Surrogate-model predictions

Within ML-estimated r2SCAN+rVV10, P4/mmm NbIr(100) on P6/mmm TaB2(0001) is found to have an ideal work of separation of 5.8 J m⁻².